Surrogate-model predictions

Crystal  Space group  System  Theory  Remark  Result
HfZrO4  Pc  Ti_Zr-H_i complex, an ordered alloy  surrogate HSE06  -  pair binding energy at total charge +2 0.13 eV
4H-SiC  P63mc  1NN complex of the Be_i defect with an interstitial Cr atom  ML-predicted HSE06  shallow levels aren't counted  transition level for +4/+3 relative to the VBM 0.1 eV
wurtzite BeO  P63mc  Zn occupying one Be site immediately neighbouring the Zn_Be substitutional defect  ML-predicted HSE06  -  binding energy of the pair in charge state +1 0.19 eV
monoclinic HfO2  -  pair made of Be in an interstitial position and vanadium in an interstitial position  surrogate HSE06  -  binding energy (positive if they attract) (Be_i(+2) + vanadium_i(+1) → Be_i–vanadium_i(+3)) -0.14 eV
In0.5Ga0.5As, with In and Ga in alternate (001) planes (the real alloy is mostly random)  -  H at an interstitial site with the Cu interstitial as its nearest neighbour  estimated HSE06  -  association energy for Cu_i(+1) + H_i(+1) → Cu_i–H_i(+2) -0.19 eV
zinc-blende CdTe  F-43m  nearest-neighbor pair of tantalum substituting for cadmium and a Si_Cd substitution  ML-predicted HSE06  -  binding energy (positive if they attract) (Si_Cd(+2) + Ta_Cd(+1) → Si_Cd–Ta_Cd(+3)) -0.43 eV
α-Al2O3  -  Ba occupying one Al site directly beside Cu at an interstitial site  ML-predicted HSE06  -  binding energy (positive if they attract) (Ba_Al(-1) + Cu_i(+2) → Ba_Al–Cu_i(+1)) 1.21 eV
ZrO2  -  Se on the O site paired with a O vacancy with charge 0, tetragonal  ML-r2SCAN  -  activation energy for migration 2.73 eV
diamond-cubic Ge  Fd-3m  Cr interstitial paired with a H_i interstitial  ML-predicted HSE06  -  defect-pair binding energy for Cr_i(+1) + H_i(-1) → Cr_i–H_i(0) 1.43 eV
antiferrodistortive SrTiO3  -  first-neighbour pair formed by Mo at a site normally held by Ti and the Si_Sr substitutional defect  ML-HSE06  -  stabilization energy of the pair in Mo_Ti(+2) + Si_Sr(+2) → Mo_Ti–Si_Sr(+4) 0.14 eV
hexagonal La2O3  P-3m1  C_La substitution paired with N substituting for O  ML-predicted HSE06  -  binding energy of the complex formed via C_La(+1) + N_O(+7) → C_La–N_O(+8) 1.64 eV
β-Si3N4  -  As-on-Si substitution and the O_i defect on neighbouring sites  surrogate HSE06  -  binding energy at E_F = mid-gap 1.83 eV
rhombohedral perovskite LaAlO3  -  Cl atom occupying an O site paired with a H interstitial  surrogate HSE06  -  equilibrium binding energy at the conduction band's bottom 0.42 eV
anatase TiO2  I41/amd  vacancy left by a missing O atom next to a single C interstitial  ML-HSE06  shallow levels aren't counted  ε(+6/+4) referenced to the valence band edge 2.52 eV
zinc-blende InP  -  complex of the C-on-In substitution and the H interstitial at nearest-neighbour separation  ML-predicted HSE06  -  binding energy (positive if they attract) (between neutral defects) 2.28 eV
hexagonal BN  -  Cd in place of one B atom next to Ga replacing a N atom  ML-HSE06  -  neutral binding energy 3.23 eV
MgO  Fm-3m  complex of the In-on-Mg substitution and Sc substituting for Mg at nearest-neighbour separation  ML-predicted HSE06  shallow levels aren't counted  energy of the +1/0 transition below the conduction band bottom 0.58 eV
silicon  -  Cl_i-Co_i pair  ML-estimated HSE06  shallow levels aren't counted  +1/0 thermodynamic level (from VBM) 0.67 eV
c-In2O3  -  W on In's site next to W on In's site  ML-estimated HSE06  shallow levels aren't counted  +6/+5 level relative to the VBM 1.84 eV
wurtzite AlN  -  C on Al's site next to Sr on Al's site  ML-predicted HSE06  shallow levels aren't counted  E(+2/+1) − E_VBM 0.48 eV
bixbyite Y2O3  -  extra Li atom between lattice sites with substitutional Ca on the Y site as its nearest neighbour  ML-estimated HSE06  -  binding energy, neutral complex from neutral partners 5.22 eV
α-quartz SiO2  -  Lu_Si substitutional defect with a single Ga atom replacing Si as its nearest neighbour  ML-HSE06  shallow levels aren't counted  ε(+1/0) above the valence band maximum 0.76 eV
orthorhombic YF3  -  B_i, q = +3  ML-r2SCAN  -  migration barrier 1.07 eV
alpha-quartz GeO2  P3121  F_O-Mg_Ge pair  surrogate HSE06  -  complex binding energy, F_O(+1) + Mg_Ge(-2) → F_O–Mg_Ge(-1) 2.83 eV